crystal	method	unrelaxed work of adhesion [J/m2]
Ru(0001)/1L WSi2N4	ML-r2SCAN+rVV10	0.50
Mg(0001)/1L PbI2	ML-r2SCAN+rVV10	0.19
Sc(0001)/1L PdSe2	ML-r2SCAN+rVV10	6.06
PtTe2/1L PbI2	ML-r2SCAN+rVV10	0.19
ZrN(100)/1L PbI2	ML-r2SCAN+rVV10	1.53
NiSi2(110)/1L ZrNCl	ML-r2SCAN+rVV10	0.28
Os(10-10)/1L ZrNCl	ML-r2SCAN+rVV10	0.46
monolayer SnO on IrTe2	ML-r2SCAN+rVV10	0.32